Estimates, from a fitted model

For each compound: ML-estimated linear thermal expansion coefficient [ppm/°C]; ML-estimated Young modulus [GPa]; ML-estimated highest phonon frequency [cm⁻¹]; ML-estimated volume per atom [Å³]
Rb3FeF6 = 22.8, 38.7, 500, 18.20
B2 Cu1 Rh5 Sc2 = 10.3, 233, 560, 13.02
Cu5 N3 = 13.7, 97, 700, 11.80
Ge3 Ru5 = 10.9, 225, 310, 14.00
Eu3InC (Pm-3m) = 15.3, 71, 250, 28.2
MgSi$_{0.02}$C$_{1.98}$ = 11.9, 70, 2000, 12.86
Eu1 Ir1 = 13.7, 89, 140, 22.3
Li0.96Na0.04F (Fm-3m) = 34.5, 110, 370, 8.47
LaNi$_{3.46}$Mn$_{1.54}$ = 11.6, 117, 270, 15.46
Au1 Sb4 = 14.3, 60, 150, 27.8
B2 Fe2 Lu1 = 9.0, 228, 660, 11.38
Li$_{0.6}$Na$_{0.4}$F = 33.2, 89, 370, 9.94
Ir2 Sb8 Se1 = 8.7, 130, 220, 25.1
Cr4 K6 O9 = 16.6, 80, 670, 15.45
NaCuH2C3O7 = 21.2, 38.4, 2600, 11.00
O1 Rb3 = 44.4, 6.6, 220, 49.5
LuGa = 13.6, 113, 200, 22.4
Li$_{0.94}$Ti$_{0.4}$Ni$_{0.6}$O$_2$ = 13.7, 200, 700, 8.91
Eu1 Ru6 S10 = 8.7, 163, 440, 16.60
Bi1 Cr1 O6 S1 = 8.4, 116, 1200, 12.63
Cr1 Lu2 O7 Pb1 = 8.7, 107, 900, 13.80
Al10 Mn1 O16 = 5.9, 290, 860, 9.41
Hf1 N1 Sn1 Ti1 = 9.5, 190, 540, 15.46
Mg1 S3 Si1 (#148) = 11.5, 90, 530, 18.72